Machine-learning estimates, not calculations

According to estimated r2SCAN+rVV10, Os(0001) in contact with OsO₂(110) (rutile structure) (remark: this method has passed no lab check, and failed one on pairs that react) has an interface separation energy of 2.57 J/m2.